tetragonal silver hexafluorotantalate (space group P4_2/mcm) was studied in ML-r²SCAN, where its effective mass (holes) equals 5.3 m0.
trigonal CoThI6 (space group P-31m) was studied in ML-r2SCAN+U+rVV10, where its effective mass (holes) equals 2.00 m0.